Machine-learning estimates, not calculations

1. Cr₃C₂(101) [Pnma]/AuSn(101̄0) [P6₃/mmc] interface: ML-r²SCAN+rVV10 work of interfacial separation 2.2 J/m^2
2. P63/mmc Ta4AlC3(0001) on Pm-3m NbRh3(111): ML-r²SCAN+rVV10 work of interfacial separation 5.4 J/m^2
3. InSb(100) [F4̄3m]/Na₂PtO₂(001) [Immm] interface: ML-r²SCAN+rVV10 work of interfacial separation 0.7 J/m^2
4. Im-3m Cr(110) on C2/m TiO(001): ML-r²SCAN+rVV10 work of interfacial separation 2.7 J/m^2